Estimates for ideal, clean interfaces

{"compound": "AlP(111)A [F-43m] deposited on SrZnF4(001) [I41/a]", "method": "ML-r2SCAN+rVV10", "work of separation W_sep [J m⁻²]": 1.34}
{"compound": "Ti3Al(0001) [P63/mmc] deposited on LaCu2(0001) [P6/mmm]", "method": "ML-r2SCAN+rVV10", "work of separation W_sep [J m⁻²]": 3.45}
{"compound": "P63/mmc Pt2B(0001) on Immm Li2PdO2(001)", "method": "ML-r2SCAN+rVV10", "remark": "this method failed a lab check: work of separation", "work of separation W_sep [J m⁻²]": 0.97}
{"compound": "CaZn2P2(0001) [P-3m1] deposited on GaS(0001) [P63/mmc]", "method": "ML-r2SCAN+rVV10", "work of separation W_sep [J m⁻²]": 0.27}
{"compound": "Ti2O(0001) [P-3m1] deposited on Sc5Si3(0001) [P63/mcm]", "method": "ML-r2SCAN+rVV10", "work of separation W_sep [J m⁻²]": 3.63}
{"compound": "Ag(100) [Fm-3m] deposited on NbP(001) [I41md]", "method": "ML-r2SCAN+rVV10", "work of separation W_sep [J m⁻²]": 2.74}
{"compound": "Al5C3N(0001) [P63/mmc] deposited on LaScO3(001) [Pnma]", "method": "ML-r2SCAN+rVV10", "work of separation W_sep [J m⁻²]": 1.31}
{"compound": "Ir(111) [Fm-3m] deposited on PtCoO2(01-12) [R-3m]", "method": "ML-r2SCAN+rVV10", "work of separation W_sep [J m⁻²]": 2.86}
{"compound": "interface between Ni(111) and GaN(10−10)", "method": "ML-r2SCAN+rVV10", "remark": "this method failed its lab check", "work of separation W_sep [J m⁻²]": 2.55}
{"compound": "P4/nmm SnO(001) on P43212 Cu2S(101)", "method": "ML-r2SCAN+rVV10", "work of separation W_sep [J m⁻²]": 0.64}
{"compound": "BeO(11-20) [P63mc] deposited on ScAlCO(01-12) [R-3m]", "method": "ML-r2SCAN+rVV10", "work of separation W_sep [J m⁻²]": 1.23}
{"compound": "FeSn(20-21) [P6/mmm] deposited on Pm(0001) [P63/mmc]", "method": "ML-r2SCAN+rVV10", "work of separation W_sep [J m⁻²]": 2.47}
{"compound": "YGe(001) [Cmcm] deposited on GaGeTe(0001) [R-3m]", "method": "ML-r2SCAN+rVV10", "remark": "this method failed a lab check: work of separation", "work of separation W_sep [J m⁻²]": 0.56}
{"compound": "TbZn(100) [Pm-3m] deposited on Ga2AsP(100) [P-4m2] [zincblende (110)]", "method": "ML-r2SCAN+rVV10", "remark": "this method failed a lab check: work of separation", "work of separation W_sep [J m⁻²]": 2.35}
{"compound": "PrH2(110) [Fm-3m] deposited on Ga2Se3(010) [Cc]", "method": "ML-r2SCAN+rVV10", "remark": "this method failed a lab check: work of separation", "work of separation W_sep [J m⁻²]": 1.51}
{"compound": "Pm-3m TbZn(110) on I4/mmm In(110)", "method": "ML-r2SCAN+rVV10", "work of separation W_sep [J m⁻²]": 1.77}
{"compound": "TaIr3(100) [Pm-3m] deposited on Rb2S3(110) [Cmc21]", "method": "ML-r2SCAN+rVV10", "remark": "this method failed a lab check: work of separation", "work of separation W_sep [J m⁻²]": 1.96}
{"compound": "Ti4O5(100) [I4/m] deposited on CaMg2As2(10-11) [P-3m1]", "method": "ML-r2SCAN+rVV10", "remark": "this method failed a lab check: work of separation", "work of separation W_sep [J m⁻²]": 1.12}
{"compound": "MoO2(10-1) [P21/c] deposited on Rh(111) [Fm-3m]", "method": "ML-r2SCAN+rVV10", "work of separation W_sep [J m⁻²]": 2.23}
{"compound": "ScGe(001) [Cmcm] deposited on Ta2O5(100) [C2/c]", "method": "ML-r2SCAN+rVV10", "remark": "this method failed a lab check: work of separation", "work of separation W_sep [J m⁻²]": 1.45}
{"compound": "WN(0001) [P-6m2] deposited on TaIrTe4(001) [Pmn21]", "method": "ML-r2SCAN+rVV10", "work of separation W_sep [J m⁻²]": 1.61}
{"compound": "B6P(10-11) [R-3m] deposited on CsAu(110) [Pm-3m]", "method": "ML-r2SCAN+rVV10", "work of separation W_sep [J m⁻²]": 1.13}
{"compound": "HfSi2(001) [Cmcm] deposited on NbGa3(112) [I4/mmm]", "method": "ML-r2SCAN+rVV10", "work of separation W_sep [J m⁻²]": 2.55}
{"compound": "PbSe(111) [Fm-3m] deposited on ZnS(111)A [F-43m]", "method": "ML-r2SCAN+rVV10", "work of separation W_sep [J m⁻²]": 0.46}
{"compound": "interface between Ir(001) and Al-terminated Ti3AlC2(0001)", "method": "ML-r2SCAN+rVV10", "remark": "this method has passed no lab check, and failed one on pairs that react", "work of separation W_sep [J m⁻²]": 5.71}
{"compound": "ScS(100) [Fm-3m] deposited on Bi2GeTe4(0001) [R-3m]", "method": "ML-r2SCAN+rVV10", "remark": "this method failed a lab check: work of separation", "work of separation W_sep [J m⁻²]": 0.69}
{"compound": "P63/mmc Ti3SiC2(0001) on R-3m KLaTe2(0001)", "method": "ML-r2SCAN+rVV10", "remark": "this method failed a lab check: work of separation", "work of separation W_sep [J m⁻²]": 0.45}
{"compound": "MnIr(112) [P4/mmm] deposited on Ir2Si(010) [Pnma]", "method": "ML-r2SCAN+rVV10", "work of separation W_sep [J m⁻²]": 4.42}
{"compound": "Nb6C5(110) [C2/m] deposited on Ge2Sb2Te5(0001) [P-3m1]", "method": "ML-r2SCAN+rVV10", "remark": "this method failed a lab check: work of separation", "work of separation W_sep [J m⁻²]": 1.92}
{"compound": "Nb2Se(100) [C2/m] deposited on Ni3S2(01-12) [R32]", "method": "ML-r2SCAN+rVV10", "work of separation W_sep [J m⁻²]": 2.09}
{"compound": "Nb(100) [Im-3m] deposited on Ni3Ge(100) [Pm-3m]", "method": "ML-r2SCAN+rVV10", "work of separation W_sep [J m⁻²]": 4.92}
{"compound": "Cu(110) [Fm-3m] deposited on Bi2TeO6(110) [Cmce]", "method": "ML-r2SCAN+rVV10", "remark": "this method failed a lab check: work of separation", "work of separation W_sep [J m⁻²]": 1.93}